Surrogate-model predictions

Crystal, Space group, System, Functional, Migration barrier [eV]
ZnO, P63mc, "Re migration by the vacancy mechanism, wurtzite, on Zn's site, paired with a vacancy of Zn, charge -2", surrogate r2SCAN meta-GGA, 1.5